# A fitted model's guesses for materials that may not exist

amorphous In64Si31Nb5 oxide
functional: ML-r2SCAN+rVV10
remark: a learned potential made the glass
formation energy: -2.25 eV/atom

monolayer phosphorene on TiS2
functional: ML-r2SCAN+rVV10 with HSE06 band edges
remark: this method failed a lab check
electron barrier: 1.31 eV

NaF(H2O)2 bilayer
functional: ML-r2SCAN+rVV10
remark: this method failed a lab check
work of separation: 0.551 J/m²

Al(001)/CaSnO3(001) interface
functional: ML-r2SCAN+rVV10 with HSE06 band edges
electron barrier: 0.12 eV

tetragonal Al3As4In (space group I-42m), (102) facet
functional: ML-r²SCAN
adsorption energy of NH3 by r2SCAN: -1.40 eV

tetragonal GaNi6Pt (space group P4/mmm), (111) facet
functional: ML-PBEsol
work function: 4.80 eV

film of V on H-terminated diamond(110)
functional: ML-r2SCAN with HSE06 band edges
remark: this method failed a lab check
electron barrier: 4.90 eV

monoclinic Li4MgN2 (space group Cc), 300 K
functional: ML-r²SCAN
isotopically pure lattice thermal conductivity: 5.3 W/(m K)

MoPdSi (space group Pnma), (001) surface
functional: ML-r2SCAN+rVV10
surface energy: 2.49 J/m2

amorphous germanium-antimony-selenium-sulfur (9 at.% Ge, 9 at.% Sb, 71 at.% Se and 11 at.% S)
functional: ML-r2SCAN+D3
remark: a learned potential made the glass
estimated gap without tail states: 1.53 eV

rhombohedral S3SiY (space group R-3), (10-14) facet, from the bulk band edges
functional: ML-r2SCAN+rVV10
ionization energy: 6.13 eV

Te5Au5In2 (space group P-4m2)
functional: ML-r²SCAN
plasma frequency: 2.50 eV

cubic Ta (space group Im-3m), scandium dissolved at low concentration
functional: ML-r²SCAN
heat of solution from its element: 0.85 eV

monoclinic Hf2O6Te (space group P21), V_O
functional: ML-HSE06
remark: further charges may be stable
transition level above valence band (+1/0): 2.45 eV

Sb(0001) on TiO2(100) (rutile structure)
functional: ML-r2SCAN+rVV10 with HSE06 band edges
electron barrier: 0.34 eV

orthorhombic Hf3Se4 (space group Cmmm)
functional: ML-r2SCAN+rVV10
bulk modulus: 94 GPa